These calculated values have been blurred a little, so none is exact.

We consider vacancy-assisted diffusion of substitutional Ni on Au sites in gold (Au) (remark: 2 of the search's elastic bands or relaxations gave no result, which could hide a lower path), for which the approximate r2SCAN activation energy of diffusion is about 1.32 eV.
The short answer is that the approximate r2SCAN activation energy of diffusion for vacancy-assisted diffusion of substitutional Cu on Al sites in aluminum (Al) is 1.35 eV.
Note on vacancy-assisted diffusion of substitutional Zr on Cu sites in copper (Cu): activation energy of diffusion with approximate r2SCAN is 1.5 eV.
The entry for Ru migration by the vacancy mechanism in Rh (Fm-3m, fcc, on Rh's site, paired with a vacancy of Rh) records the approximate r2SCAN activation energy of diffusion as about 4.3 eV.
With the approximate r2SCAN functional, the activation energy of diffusion for Mn migration by the vacancy mechanism in Ta (Im-3m, bcc, on Ta's site, paired with a vacancy of Ta) works out to 3.62 eV.
For vacancy-assisted diffusion of substitutional Cu on Al sites in aluminum (Al), the activation energy of diffusion at the approximate r2SCAN level of theory is 1.87 eV.
What does approximate r2SCAN give for the activation energy of diffusion of vacancy-assisted diffusion of substitutional Pt on Ti sites in hcp titanium? 3.41 eV.
The approximate r2SCAN value of the activation energy of diffusion for vacancy-assisted diffusion of substitutional Ru on Pt sites in platinum (Pt) (remark: The final single points moved r2SCAN's barrier by -0.27 eV, so it depends on the k-points, or on which electronic state a run finds) is about 2.55 eV.
